ML-r²SCAN+rVV10 with HSE06 band edges gives a vacant silicon site in hexagonal CsSiAsTe (P63mc) (remark: further charges may be stable) a (+1/0) thermodynamic transition level above the valence band edge of 0.3 eV.
ML-r²SCAN+rVV10 gives melt-quenched amorphous Al–Ge–Zr–O (13.5 at.% Al, 13.2 at.% Ge, 8.9 at.% Zr and 64.4 at.% O) (remark: a learned potential made the glass) a Young's modulus of 112 GPa.
ML-hybrid DFT (HSE06) gives vanadium incorporated on the lanthanum sublattice in monoclinic SrLaMoTcO6 (Pc) (remark: further charges may be stable) a (0/-1) thermodynamic transition level above the valence band edge of 1.5 eV.
ML-DD-r²SCANH with spin-orbit coupling gives orthorhombic Na2LiY2Ga3N6 (Ama2) a predicted band-gap energy of 3.2 eV.
ML-r²SCAN+rVV10 with HSE06 band edges gives Cd on Ag's site in AgCd2AlSe4 (Pmn21) (in the growth that favours it most) (remark: further charges may be stable) a defect formation energy at mid-gap of 0.0 eV.
ML-r²SCAN with HSE06's shift predicts that amorphous B52Ge21Se27 (remark: a learned potential made the glass; this method failed a lab check) has a predicted optical band gap E_g from the Tauc plot of 1.8 eV.
ML-DFT (r2SCAN) gives the Nb3Au–aluminum nitride (0001) interface an interface energy per unit area of 2.1 J/m².
ML-DFT (r2SCAN) gives monoclinic Ca2Bi2O7 (C2/c) a hole mass of 4 m0.